These calculated values have been blurred a little, so none is exact

monoclinic HfO2, nearest-neighbour pair of the Nb-on-Hf substitution and a vacant O site / approximate HSE06 / energy lowering upon pairing, Nb_Hf(+1) + v_O(+1) → Nb_Hf–v_O(+2): 0.41 eV